AgSnGeAs₃ [#5], (101) surface plane by ML-r2SCAN meta-GGA => E_ads(O) from r2SCAN 0.45 eV
BaTiO₃/Ba₀.₅Sr₀.₅TiO₃ heterojunction on LaGaO₃(001) by an ML model of a dielectric-dependent hybrid + spin-orbit coupling (remark: this method failed a lab check) => valence band step from the second layer to the first layer 0.06 eV
Cc Ga2S3(010) on F-43m InP(111)A, fit 2 by ML-r2SCAN+rVV10 with HSE06 band edges => valence band step from the substrate to the film -0.70 eV
Pd₆Ge₅ [#11], paired Pd-on-Ge and Ge-on-Pd antisites, charge: 0 by ML-r2SCAN meta-GGA => formation energy of a close antisite pair 1.25 eV